Estimated by a model fitted to DFT

| crystal | method | interface separation energy [J m-2] |
|---|---|---|
| orthorhombic YF3 (010) on top of monoclinic SrAl4O7 (001) | ML-r2SCAN+rVV10 | 1.59 |